Learned estimates of DFT results for real and hypothetical materials (not simulated directly):

With ML-r2SCAN with hybrid band edges, we obtain for a-InTaO$_{4}$ deposited on MoS$_{2}$ monolayer (remark: a learned potential made the glass; this method failed a lab check) a ΔE$_{c}$ (barrier for electrons) of 0.7 eV.
Calculations on a-HfO$_{1.71}$P$_{0.19}$ deposited on GaN with ML-r2SCAN with hybrid band edges (remark: a learned potential made the glass; this method failed a lab check) yield a ΔE$_{c}$ (barrier for electrons) of 1.9 eV.
Calculations on a-Ti$_{0.6}$Ca$_{0.4}$O$_{1.6}$ deposited on 4H-SiC with ML-r2SCAN with hybrid band edges (remark: a learned potential made the glass; this method failed a lab check) yield a ΔE$_{c}$ (barrier for electrons) of -0.3 eV.
With ML-r2SCAN with hybrid band edges, we obtain for a-Ta$_{0.9}$Sm$_{0.1}$O$_{2.4}$ deposited on GaN (remark: a learned potential made the glass; this method failed a lab check; 4f levels left out) a ΔE$_{c}$ (barrier for electrons) of 1.3 eV.
With ML-r2SCAN with hybrid band edges, we obtain for a-BeO deposited on SiGe (remark: a learned potential made the glass; this method failed a lab check) a ΔE$_{c}$ (barrier for electrons) of 3.6 eV.
Calculations on a-Al$_{0.8}$Dy$_{0.2}$O$_{1.5}$ deposited on AlGaAs$_{2}$ with ML-r2SCAN with hybrid band edges (remark: a learned potential made the glass; this method failed a lab check; 4f levels left out) yield a ΔE$_{c}$ (barrier for electrons) of 1.4 eV.
With ML-r2SCAN with hybrid band edges, we obtain for amorphous Zr0.7N0.3O2.15 on monolayer WSe2 (remark: a learned potential made the glass; this method failed a lab check) a ΔE$_{c}$ (barrier for electrons) of 0.4 eV.
Calculations on amorphous Sc0.9Sr0.1O1.45 on GaAs with ML-r2SCAN with hybrid band edges (remark: a learned potential made the glass; this method failed a lab check) yield a ΔE$_{c}$ (barrier for electrons) of 2.0 eV.
With ML-r2SCAN with hybrid band edges, we obtain for amorphous Hf0.7La0.3O1.15 on GaN (remark: a learned potential made the glass; this method failed a lab check) a ΔE$_{c}$ (barrier for electrons) of 1.5 eV.
Calculations on amorphous Hf0.6Nb0.4O2.2 on monolayer MoTe2 with ML-r2SCAN with hybrid band edges (remark: a learned potential made the glass; this method failed a lab check) yield a ΔE$_{c}$ (barrier for electrons) of 0.5 eV.
With ML-r2SCAN with hybrid band edges, we obtain for a-Si$_{0.7}$Sr$_{0.3}$O$_{1.85}$ deposited on InAs (remark: a learned potential made the glass; this method failed a lab check) a ΔE$_{c}$ (barrier for electrons) of 4.3 eV.
With ML-r2SCAN with hybrid band edges, we obtain for a-Ti$_{0.8}$Ta$_{0.2}$O$_{2.1}$ deposited on InGaP$_{2}$ (remark: a learned potential made the glass; this method failed a lab check) a ΔE$_{c}$ (barrier for electrons) of 0.7 eV.
Calculations on a-Mg$_{0.7}$Pr$_{0.3}$O$_{1.15}$ deposited on 4H-SiC with ML-r2SCAN with hybrid band edges (remark: a learned potential made the glass; this method failed a lab check; 4f levels left out) yield a ΔE$_{c}$ (barrier for electrons) of 0.0 eV.
Calculations on a-Hf$_{0.8}$Al$_{0.2}$O$_{1.9}$ deposited on InGaAs$_{2}$ with ML-r2SCAN with hybrid band edges (remark: a learned potential made the glass; this method failed a lab check) yield a ΔE$_{c}$ (barrier for electrons) of 3.0 eV.
With ML-r2SCAN with hybrid band edges, we obtain for a-Ge$_{0.9}$Si$_{0.1}$O$_{1.95}$ deposited on GaN (remark: a learned potential made the glass; this method failed a lab check) a ΔE$_{c}$ (barrier for electrons) of 1.1 eV.
Calculations on a-InYO$_{3}$ deposited on Si with ML-r2SCAN with hybrid band edges (remark: a learned potential made the glass; this method failed a lab check) yield a ΔE$_{c}$ (barrier for electrons) of -0.2 eV.
Calculations on amorphous Ba0.7Zr0.3O1.3 on GaN with ML-r2SCAN with hybrid band edges (remark: a learned potential made the glass; this method failed a lab check) yield a ΔE$_{c}$ (barrier for electrons) of 1.4 eV.
Calculations on amorphous Al1O0.6N0.6 on InSb with ML-r2SCAN with hybrid band edges (remark: a learned potential made the glass; this method failed a lab check) yield a ΔE$_{c}$ (barrier for electrons) of 2.7 eV.
With ML-r2SCAN with hybrid band edges, we obtain for a-Ca$_{0.6}$Ta$_{0.4}$O$_{1.9}$ deposited on GaN (remark: a learned potential made the glass; this method failed a lab check) a ΔE$_{c}$ (barrier for electrons) of 1.9 eV.
Calculations on a-B$_{0.8}$Ba$_{0.2}$O$_{1.6}$N$_{0.4}$ deposited on 4H-SiC with ML-r2SCAN with hybrid band edges (remark: a learned potential made the glass; this method failed a lab check) yield a ΔE$_{c}$ (barrier for electrons) of 2.0 eV.
Calculations on a-Y$_{0.5}$Er$_{0.5}$O$_{1.09}$P$_{0.27}$ deposited on Si with ML-r2SCAN with hybrid band edges (remark: a learned potential made the glass; this method failed a lab check; 4f levels left out) yield a ΔE$_{c}$ (barrier for electrons) of 1.4 eV.
With ML-r2SCAN with hybrid band edges, we obtain for amorphous Sm0.7Ba0.3O1.35 on 4H-SiC (remark: a learned potential made the glass; this method failed a lab check; 4f levels left out) a ΔE$_{c}$ (barrier for electrons) of -0.4 eV.
Calculations on a-Si$_{0.6}$Hf$_{0.4}$O$_{2}$ deposited on 4H-SiC with ML-r2SCAN with hybrid band edges (remark: a learned potential made the glass; this method failed a lab check) yield a ΔE$_{c}$ (barrier for electrons) of 2.0 eV.
With ML-r2SCAN with hybrid band edges, we obtain for a-Pr$_{2}$O$_{3}$ deposited on 4H-SiC (remark: a learned potential made the glass; this method failed a lab check; 4f levels left out) a ΔE$_{c}$ (barrier for electrons) of -0.3 eV.